Estimates, from a fitted model

# ML-estimated forbidden gap [eV]; ML-estimated linear thermal expansion coefficient [10⁻⁶/K]
CoGdO3 | 1.27 10
Zn0.88Ni0.12O | 3.32 5.8
Al2Cs2Se5 | 2.63 26
Ba2.8Sr0.2InB3O9 (space group #148) | 4.50 12
KAg0.4Li0.6Se | 2.56 28
NdMn1.8Hf0.2SbO8 | 1.93 6.8
TbTeBr | 1.97 16
CeCa4Sr3O12 | 3.36 12
Rb0.4In0.6CuZrS3 | 1.29 14
KSi2PSe2O12 | 5.28 16
Cu0.018Ag0.012As1.94Te2.94 | 0.68 18
H0.06Cl0.94 | 3.28 41
Rb2BaTa2Fe9Se23 | 0.53 17
MnZnLu2O6 | 2.17 10
Sr1.6Ba0.4YGaCu2O7 | 1.77 13
Pr4Mg2TiPt2O14 | 2.22 9
Y0.04Sc0.96TaNi2O6 (space group #225) | 3.19 9
Sm2TeO6 | 4.03 7.4
CsCe0.05Ho0.95CdSe3 (space group Cmcm) | 2.51 19
BiSBr0.68Cl0.32 (space group Pnma) | 1.87 22
iridium(III) iodide | 1.47 22
NaSeO2 | 3.75 28
Zn1.8Mg1.2Sb2 | 0.37 19
Si0.05Ba0.95Se | 3.17 14